# Predictions of a model fitted to DFT for materials that may not exist (not simulated directly)

When the a-Ho0.8Ti0.2O1.6/GaN insulator-semiconductor interface is calculated with ML-r²SCAN with hybrid band edges (remark: a learned potential made the glass; this method failed a lab check; 4f levels left out), the ΔEc (Ho0.8Ti0.2O1.6 relative to GaN) is 1.40 eV.
When CaGe2 on α-Ga2O3(11-20) is calculated with ML-r²SCAN, the interfacial energy is -2.84 J/m2.